Task: estimate the ML-r2SCAN+rVV10 result for Pm-3m YMg(111) on R-3c LaAlO3(0001) (remark: this method failed a lab check).
Answer: work of separation 1.91 J/m²

Task: estimate the ML model of a dielectric-dependent hybrid+SOC result for the interface of β-Ga<sub>2</sub>O<sub>3</sub> with β-Al<sub>0.25</sub>Ga<sub>1.75</sub>O<sub>3</sub>, strained to β-Al<sub>1.5</sub>In<sub>0.25</sub>Ga<sub>0.25</sub>O<sub>3</sub> (010) (remark: this method failed a lab check).
Answer: hole barrier from the first layer into the second -0.03 eV